Task: estimate the ML-r²SCAN result for the (0001) surface of Sb3As3P2Ru4 in P63/mmc.
Answer: workfunction 4.71 eV

Task: estimate the ML-r²SCAN result for the (0001) surface of rhombohedral Li₃Mg₄Ga in R3̄m, no. 166.
Answer: workfunction 3.19 eV

Task: estimate the ML-r²SCAN+rVV10 result for the (112) surface of monoclinic Fe₅Sn₂ in C2/m, no. 12.
Answer: workfunction 4.55 eV

Q: What does ML-r²SCAN+rVV10 give for the (021) surface of orthorhombic PuBi₂ in Cmcm, no. 63?
A: The workfunction is 4.15 eV.

Task: estimate the ML-r²SCAN result for the (101) surface of tetragonal YNiC in P4₂/mmc, no. 131.
Answer: workfunction 2.88 eV

Q: What does ML-r²SCAN give for the (110) surface of LaPd2Ga9 in I41/amd?
A: The workfunction is 4.11 eV.

Task: estimate the ML-r²SCAN result for the (411) surface of cubic Ta₃Co₄Zn in Im3̄m, no. 229.
Answer: workfunction 4.20 eV

Task: estimate the ML-r²SCAN result for the (114) surface of orthorhombic Ca₃Mg₁₁ in Immm, no. 71.
Answer: workfunction 3.42 eV

Q: What does ML-GGA-PBEsol give for the (110) surface of Mo3Bi in Pm-3n?
A: The workfunction is 4.32 eV.

Task: estimate the ML-r²SCAN result for the (111) surface of cubic Te₂HfIn in Fm3̄m, no. 225.
Answer: workfunction 3.95 eV

Q: What does ML-r²SCAN give for the (310) surface of tetragonal PdSn₄ in P4/nbm, no. 125?
A: The workfunction is 4.26 eV.

Task: estimate the ML-r²SCAN result for the (101̄1) surface of hexagonal BiFeO₂ in P6₃/mmc, no. 194.
Answer: workfunction 4.18 eV

Q: What does ML-r²SCAN give for the (0001) surface of hexagonal Ba₃MnP₃ in P6₃/m, no. 176?
A: The workfunction is 2.55 eV.

Task: estimate the ML-r²SCAN result for the (131) surface of Nd3ZnO in Cmcm.
Answer: workfunction 2.92 eV

Task: estimate the ML-r²SCAN result for the (111) surface of cubic ZnPt₂ in Fd3̄m, no. 227.
Answer: workfunction 5.02 eV

Q: What does ML-DFT-LDA give for the (110) surface of tetragonal WReAl₂Ge₂ in P4mm, no. 99?
A: The workfunction is 4.59 eV.

Q: What does ML-r²SCAN give for the (103) surface of SrCu2P2 in I4/mmm?
A: The workfunction is 3.61 eV.

Task: estimate the ML-GGA-PBEsol result for the (111) surface of tetragonal SrMn₂V₈InRu₆ in P4/mmm, no. 123.
Answer: workfunction 3.88 eV

Task: estimate the ML-r²SCAN+rVV10 result for the (131) surface of Fe5Mg in Cmmm.
Answer: workfunction 4.57 eV

Task: estimate the ML-r²SCAN result for the (010) surface of orthorhombic hafnium monofluoride (HfF) in Cccm, no. 66.
Answer: workfunction 3.32 eV

Q: What does ML-r²SCAN give for the (011̄2) surface of trigonal Ru₂BSi in P3̄, no. 147?
A: The workfunction is 4.86 eV.

Q: What does ML-r²SCAN give for the (123) surface of orthorhombic Sc₅HfGa₆ in Immm, no. 71?
A: The workfunction is 4.01 eV.

Q: What does ML-r²SCAN give for the (001) surface of tetragonal CrFePt₂ in I4̄m2, no. 119?
A: The workfunction is 4.52 eV.

Q: What does ML-r²SCAN give for the (0001) surface of Sr2Pd6B in R-3m?
A: The workfunction is 2.99 eV.